Estimated by a model fitted to DFT

Diffusing C interstitials with charge 0 in Al2O3 [C2/m] (θ-phase) was studied in surrogate HSE06, where its long-range migration barrier equals 1.56 eV.
Within ML-estimated r2SCAN, migration of interstitial Pt in ZrO2 [P42/nmc] (tetragonal, charge +1) is found to have a migration barrier of 1.75 eV.
Ba(i) carrying total charge +2 in In2O3 [Ia-3] (bixbyite) was studied in ML-HSE06, where its long-range migration barrier equals 1.97 eV.
Ge interstitial in charge state +2 in AlAs [F-43m] (zinc-blende) was studied in ML-predicted r2SCAN, where its long-range migration barrier equals 1.32 eV.
Within ML-estimated HSE06, vacancy-mediated Si diffusion in CaF2 [Fm-3m] (fluorite-type, on Ca's site, paired with a vacancy of Ca, charge -2) is found to have an energy barrier for diffusion (excluding formation) of 1.68 eV.
The Ca_Si–V_Si complex, q = -4 in Si (diamond-cubic) was studied in ML-predicted r2SCAN, where its diffusion barrier equals 2.48 eV.
Diffusing Br interstitials in the +1 charge state in WS2 (bulk 2H) was studied in surrogate r2SCAN, where its hopping barrier for long-range diffusion equals 0.75 eV.
Within estimated r2SCAN, interstitial Co, q = 0 in Cu2O (cuprite) is found to have a diffusion barrier of 0.51 eV.
Ta interstitial carrying total charge 0 in Sc2O3 [Ia-3] (bixbyite) was studied in ML-estimated r2SCAN, where its migration barrier equals 1.9 eV.
Sc on the Be site paired with a Be vacancy [-1] in wurtzite BeO was studied in ML-HSE06, where its rate-limiting migration barrier equals 2.28 eV.
Vacancy-mediated C_P (V_P partner) carrying total charge 0 in InP [F-43m] (zinc-blende) was studied in ML-HSE06, where its kinetic barrier to long-range diffusion equals 2.3 eV.
Within ML-predicted HSE06, S_Te + V_Te complex in the +2 charge state in CdTe [F-43m] (zinc-blende) is found to have a migration barrier of 1.16 eV.